Surrogate-model predictions

ML-DFT-HSE06 run on 4H-carborundum, defect pair of a Lu atom occupying a C lattice site and a Cu interstitial (remark: shallow levels aren't counted) finished: donor level (+1/0) above Ev = 1.68 eV
ML-estimated DFT-HSE06 run on cubic aluminium arsenide, defect pair of a Ga atom occupying an As lattice site and a Cu interstitial (remark: shallow levels aren't counted) finished: donor level (+1/0) above Ev = 0.44 eV
estimated DFT-HSE06 run on germanium-I, defect pair of a C interstitial and a Li interstitial (remark: shallow levels aren't counted) finished: donor level (+1/0) above Ev = 0.37 eV
surrogate DFT-HSE06 run on zircon-type ZrSiO4, defect pair of an As atom occupying a Zr lattice site and a Ta atom occupying a Zr lattice site (remark: shallow levels aren't counted) finished: transition level (+2/0) above Ev = 3.35 eV
ML-predicted DFT-HSE06 run on HfZrO4 (Pc), In on Hf's site next to Ta on Zr's site, an ordered alloy (remark: shallow levels aren't counted) finished: acceptor level (0/−1) above Ev = 4.89 eV
ML-predicted DFT-HSE06 run on Cu2O (Pn-3m), Ag on Cu's site next to interstitial H (remark: shallow levels aren't counted) finished: donor level (+1/0) above Ev = 0.81 eV
estimated DFT-HSE06 run on monoclinic gallia, defect pair of a C atom occupying an O lattice site and a Ge atom occupying a Ga lattice site (remark: shallow levels aren't counted) finished: acceptor level (0/−1) above Ev = 3.26 eV
estimated DFT-HSE06 run on wurtzite aluminium nitride (P63mc, No. 186), defect pair of a Mn atom occupying an Al lattice site and a Cr interstitial (remark: shallow levels aren't counted) finished: acceptor level (0/−1) above Ev = 4.61 eV
estimated DFT-HSE06 run on wurtzite zinc monoxide, defect pair of a Mg atom occupying a Zn lattice site and a C interstitial (remark: shallow levels aren't counted) finished: double donor level (+2/+1) above Ev = 1.07 eV
ML-estimated DFT-HSE06 run on corundum (aluminium oxide), defect pair of a Ca atom occupying an Al lattice site and a P atom occupying an O lattice site (remark: shallow levels aren't counted) finished: acceptor level (0/−1) above Ev = 3.55 eV
ML-DFT-HSE06 run on beta-trisilicon tetranitride (P63/m, No. 176), defect pair of a Sn atom occupying a Si lattice site and a Sn atom occupying a Si lattice site (remark: shallow levels aren't counted) finished: transition level (0/−2) above Ev = 4.11 eV
ML-estimated DFT-HSE06 run on cubic cadmium(II) telluride, defect pair of a Ba atom occupying a Cd lattice site and a F atom occupying a Te lattice site (remark: shallow levels aren't counted) finished: transition level (+1/−1) above Ev = 1.38 eV
surrogate DFT-HSE06 run on monoclinic zirconium oxide, defect pair of a Nb atom occupying a Zr lattice site and a Nb atom occupying a Zr lattice site (remark: shallow levels aren't counted) finished: acceptor level (0/−1) above Ev = 4.4 eV
ML-DFT-HSE06 run on zinc blende gallium(III) antimonide (F-43m, No. 216), defect pair of a F atom occupying a Sb lattice site and a F interstitial (remark: shallow levels aren't counted) finished: transition level (+1/−1) above Ev = 0.61 eV
ML-predicted DFT-HSE06 run on polar orthorhombic hafnium dioxide (Pca21, No. 29), defect pair of a Mg atom occupying a Hf lattice site and a Mn interstitial (remark: shallow levels aren't counted) finished: double donor level (+2/+1) above Ev = 2.1 eV
ML-estimated DFT-HSE06 run on wurtzite beryllium monoxide, defect pair of a Li atom occupying a Be lattice site and a Sc atom occupying a Be lattice site (remark: shallow levels aren't counted) finished: donor level (+1/0) above Ev = 0.45 eV
estimated DFT-HSE06 run on rhombohedral lanthanum aluminum oxide, defect pair of an In atom occupying a La lattice site and a vanadium interstitial (remark: shallow levels aren't counted) finished: transition level (+4/+3) above Ev = 1.04 eV
ML-DFT-HSE06 run on zinc blende gallium monoarsenide, defect pair of a N atom occupying an As lattice site and a Cu interstitial (remark: shallow levels aren't counted) finished: transition level (+1/−1) above Ev = 1.14 eV
ML-estimated DFT-HSE06 run on zinc blende SiGe, defect pair of a Cd atom occupying a Si lattice site and a Cr interstitial, ordered alloy phase (remark: shallow levels aren't counted) finished: donor level (+1/0) above Ev = 0.01 eV
ML-DFT-HSE06 run on hexagonal lanthanum(III) oxide (P-3m1, No. 164), defect pair of a C atom occupying a La lattice site and a Si atom occupying a La lattice site (remark: shallow levels aren't counted) finished: transition level (+5/+4) above Ev = 0.26 eV
surrogate DFT-HSE06 run on 2H-MoS2 (P63/mmc), P on S's site next to interstitial Fe (remark: shallow levels aren't counted) finished: donor level (+1/0) above Ev = 0.96 eV
ML-predicted DFT-HSE06 run on HfSiO4 (hafnium(IV) silicate) (I41/amd, No. 141), defect pair of a Lu atom occupying a Si lattice site and a N atom occupying an O lattice site (remark: shallow levels aren't counted) finished: transition level (+4/+2) above Ev = 1.41 eV
ML-estimated DFT-HSE06 run on CuAu-I ordered InGaAs2, defect pair of a vacancy on the In sublattice and a vacancy on the In sublattice, ordered alloy phase (remark: shallow levels aren't counted) finished: double acceptor level (−1/−2) above Ev = 0.53 eV
estimated DFT-HSE06 run on sinoite (disilicon dinitride oxide), defect pair of an Ag atom occupying a Si lattice site and a Nb atom occupying a Si lattice site (remark: shallow levels aren't counted) finished: transition level (−3/−4) above Ev = 5.99 eV